Al6In4Ga2As3P9 (space group Cc) by ML-r2SCAN meta-GGA -> optical dielectric constant calculated with r2SCAN 8.9
Ca2Ga2S5 (space group P-4) by ML-HSE06 hybrid DFT -> optical permittivity ε_opt 5.03
Ba6As4Se3S9 (space group #114) by ML-HSE06 hybrid DFT -> optical permittivity ε_opt 5.54
Ca3TiMoO8 (space group #160) by ML-HSE06 hybrid DFT -> optical permittivity ε_opt 3.28
YTiTaO6 (space group #14) by ML-r2SCAN meta-GGA -> optical permittivity ε_opt 4.81
BaAs2V2O11 (space group #166) by ML-HSE06 hybrid DFT -> optical permittivity ε_opt 3.55
Cs2LiAlF6 (space group #164) by ML-r2SCAN meta-GGA -> optical permittivity ε_opt 2.10
C14H8AuFeN7 (space group C2/m) by ML-HSE06 hybrid DFT -> optical permittivity ε_opt 3.11
MgBe35(CN2)36 (space group #121) by ML-r2SCAN meta-GGA -> optical dielectric constant calculated with r2SCAN 3.38
SrSnGeO5 (space group #15) by ML-r2SCAN meta-GGA -> optical permittivity ε_opt 3.45
BaRa2Hf2O7 (space group #139) by ML-r2SCAN meta-GGA -> optical permittivity ε_opt 4.20
NaLiSe (space group #129) by ML-HSE06 hybrid DFT -> optical permittivity ε_opt 4.03